{"formula": "Si₀.₆Er₀.₄O₁.₈/Si interface", "xc": "ML-r2SCAN with hybrid band edges", "remark": "a learned potential made the glass; this method failed a lab check; 4f levels left out", "ΔEc (Si₀.₆Er₀.₄O₁.₈ minus Si) [eV]": 2.20}
{"formula": "Al₀.₆Sn₀.₄O₁.₂₄N₀.₃₁/4H-SiC interface", "xc": "ML-r2SCAN with hybrid band edges", "remark": "a learned potential made the glass; this method failed a lab check", "ΔEc (Al₀.₆Sn₀.₄O₁.₂₄N₀.₃₁ minus 4H-SiC) [eV]": -1.02}
{"formula": "amorphous La0.8Ti0.2O1.6 on GaN", "xc": "ML-r2SCAN with hybrid band edges", "remark": "a learned potential made the glass; this method failed a lab check", "ΔEc (La₀.₈Ti₀.₂O₁.₆ minus GaN) [eV]": 1.81}
{"formula": "BeN₀.₂₆O₀.₆₁/GaSb interface", "xc": "ML-r2SCAN with hybrid band edges", "remark": "a learned potential made the glass; this method failed a lab check", "ΔEc (Be₁O₀.₆₁N₀.₂₆ minus GaSb) [eV]": 3.28}
{"formula": "Y₀.₆Lu₀.₄O₁.₅/GaN interface", "xc": "ML-r2SCAN with hybrid band edges", "remark": "a learned potential made the glass; this method failed a lab check", "ΔEc (Y₀.₆Lu₀.₄O₁.₅ minus GaN) [eV]": 1.32}
{"formula": "La₀.₈P₀.₂O₁.₇/4H-SiC interface", "xc": "ML-r2SCAN with hybrid band edges", "remark": "a learned potential made the glass; this method failed a lab check", "ΔEc (La₀.₈P₀.₂O₁.₇ minus 4H-SiC) [eV]": 1.13}
{"formula": "Hf₀.₇Sr₀.₃O₁.₇/1L-MoS₂ interface", "xc": "ML-r2SCAN with hybrid band edges", "remark": "a learned potential made the glass; this method failed a lab check", "ΔEc (Hf₀.₇Sr₀.₃O₁.₇ minus MoS₂) [eV]": 3.29}
{"formula": "As₀.₆Si₀.₄O₂.₃/1L-MoS₂ interface", "xc": "ML-r2SCAN with hybrid band edges", "remark": "a learned potential made the glass; this method failed a lab check", "ΔEc (As₀.₆Si₀.₄O₂.₃ minus MoS₂) [eV]": 1.41}
{"formula": "Y₀.₉Ga₀.₁O₁.₅/GaN interface", "xc": "ML-r2SCAN with hybrid band edges", "remark": "a learned potential made the glass; this method failed a lab check", "ΔEc (Y₀.₉Ga₀.₁O₁.₅ minus GaN) [eV]": 1.30}
{"formula": "Si₀.₁Ti₀.₉O₂/InP interface", "xc": "ML-r2SCAN with hybrid band edges", "remark": "a learned potential made the glass; this method failed a lab check", "ΔEc (Ti₀.₉Si₀.₁O₂ minus InP) [eV]": 1.36}
{"formula": "amorphous Sc0.6La0.4O1.5 on GaN", "xc": "ML-r2SCAN with hybrid band edges", "remark": "a learned potential made the glass; this method failed a lab check", "ΔEc (Sc₀.₆La₀.₄O₁.₅ minus GaN) [eV]": 1.74}
{"formula": "Ca₀.₂Mg₀.₈O/4H-SiC interface", "xc": "ML-r2SCAN with hybrid band edges", "remark": "a learned potential made the glass; this method failed a lab check", "ΔEc (Mg₀.₈Ca₀.₂O₁ minus 4H-SiC) [eV]": -0.27}
{"formula": "Ge₀.₈Al₀.₂O₁.₉/InP interface", "xc": "ML-r2SCAN with hybrid band edges", "remark": "a learned potential made the glass; this method failed a lab check", "ΔEc (Ge₀.₈Al₀.₂O₁.₉ minus InP) [eV]": 1.75}
{"formula": "Y₀.₆B₀.₄O₁.₅/GaN interface", "xc": "ML-r2SCAN with hybrid band edges", "remark": "a learned potential made the glass; this method failed a lab check", "ΔEc (Y₀.₆B₀.₄O₁.₅ minus GaN) [eV]": 2.41}
{"formula": "amorphous Al0.5Ti0.5Te1.07N0.46 on GaN", "xc": "ML-r2SCAN with hybrid band edges", "remark": "a learned potential made the glass; this method failed a lab check", "ΔEc (Al₀.₅Ti₀.₅Te₁.₀₇N₀.₄₆ minus GaN) [eV]": 0.87}
{"formula": "Ga₀.₆Ge₀.₄O₁.₇/1L-MoS₂ interface", "xc": "ML-r2SCAN with hybrid band edges", "remark": "a learned potential made the glass; this method failed a lab check", "ΔEc (Ga₀.₆Ge₀.₄O₁.₇ minus MoS₂) [eV]": 0.20}
{"formula": "Sc₀.₆Mg₀.₄O₁.₃/InGaAs₂ interface", "xc": "ML-r2SCAN with hybrid band edges", "remark": "a learned potential made the glass; this method failed a lab check", "ΔEc (Sc₀.₆Mg₀.₄O₁.₃ minus InGaAs₂) [eV]": 2.80}
{"formula": "amorphous Sn0.6Nb0.4O2.2 on GaN", "xc": "ML-r2SCAN with hybrid band edges", "remark": "a learned potential made the glass; this method failed a lab check", "ΔEc (Sn₀.₆Nb₀.₄O₂.₂ minus GaN) [eV]": 0.00}
{"formula": "amorphous Lu0.9Zr0.1O1.55 on Si", "xc": "ML-r2SCAN with hybrid band edges", "remark": "a learned potential made the glass; this method failed a lab check", "ΔEc (Lu₀.₉Zr₀.₁O₁.₅₅ minus Si) [eV]": 1.69}
{"formula": "amorphous Al0.9Mg0.1O0.88N0.38 on Si3Ge", "xc": "ML-r2SCAN with hybrid band edges", "remark": "a learned potential made the glass; this method failed a lab check", "ΔEc (Al₀.₉Mg₀.₁O₀.₈₈N₀.₃₈ minus Si₃Ge) [eV]": 1.48}
{"formula": "Si₀.₈La₀.₂O₁.₁₆N₀.₅/4H-SiC interface", "xc": "ML-r2SCAN with hybrid band edges", "remark": "a learned potential made the glass; this method failed a lab check", "ΔEc (Si₀.₈La₀.₂O₁.₁₆N₀.₅ minus 4H-SiC) [eV]": 2.10}
{"formula": "La₀.₇Be₀.₃O₁.₃₅/GaN interface", "xc": "ML-r2SCAN with hybrid band edges", "remark": "a learned potential made the glass; this method failed a lab check", "ΔEc (La₀.₇Be₀.₃O₁.₃₅ minus GaN) [eV]": 1.82}
{"formula": "Sr₀.₈Hf₀.₂O₁.₂/GaN interface", "xc": "ML-r2SCAN with hybrid band edges", "remark": "a learned potential made the glass; this method failed a lab check", "ΔEc (Sr₀.₈Hf₀.₂O₁.₂ minus GaN) [eV]": 1.40}
{"formula": "Nd₀.₇In₀.₃O₁.₅/GaN interface", "xc": "ML-r2SCAN with hybrid band edges", "remark": "a learned potential made the glass; this method failed a lab check; 4f levels left out", "ΔEc (Nd₀.₇In₀.₃O₁.₅ minus GaN) [eV]": 0.21}
{"formula": "Ge₀.₃Zr₀.₇O₂/1L-MoTe₂ interface", "xc": "ML-r2SCAN with hybrid band edges", "remark": "a learned potential made the glass; this method failed a lab check", "ΔEc (Zr₀.₇Ge₀.₃O₂ minus MoTe₂) [eV]": 1.16}
{"formula": "Zr₀.₉Ba₀.₁O₁.₉/GaN interface", "xc": "ML-r2SCAN with hybrid band edges", "remark": "a learned potential made the glass; this method failed a lab check", "ΔEc (Zr₀.₉Ba₀.₁O₁.₉ minus GaN) [eV]": 1.54}
{"formula": "Hf₀.₈Ga₀.₂O₁.₉/1L-WS₂ interface", "xc": "ML-r2SCAN with hybrid band edges", "remark": "a learned potential made the glass; this method failed a lab check", "ΔEc (Hf₀.₈Ga₀.₂O₁.₉ minus WS₂) [eV]": 1.65}
{"formula": "amorphous Mg1O0.61N0.26 on Si", "xc": "ML-r2SCAN with hybrid band edges", "remark": "a learned potential made the glass; this method failed a lab check", "ΔEc (Mg₁O₀.₆₁N₀.₂₆ minus Si) [eV]": 0.39}
{"formula": "Lu₀.₈Zn₀.₂O₁.₄/GaN interface", "xc": "ML-r2SCAN with hybrid band edges", "remark": "a learned potential made the glass; this method failed a lab check", "ΔEc (Lu₀.₈Zn₀.₂O₁.₄ minus GaN) [eV]": 0.92}
{"formula": "amorphous Ga0.7Al0.3O1.5 on Si", "xc": "ML-r2SCAN with hybrid band edges", "remark": "a learned potential made the glass; this method failed a lab check", "ΔEc (Ga₀.₇Al₀.₃O₁.₅ minus Si) [eV]": -0.15}
{"formula": "Si₀.₈In₀.₂O₁.₉/Ge interface", "xc": "ML-r2SCAN with hybrid band edges", "remark": "a learned potential made the glass; this method failed a lab check", "ΔEc (Si₀.₈In₀.₂O₁.₉ minus Ge) [eV]": 2.50}
{"formula": "Y₀.₇La₀.₃O₁.₅/GaN interface", "xc": "ML-r2SCAN with hybrid band edges", "remark": "a learned potential made the glass; this method failed a lab check", "ΔEc (Y₀.₇La₀.₃O₁.₅ minus GaN) [eV]": 1.52}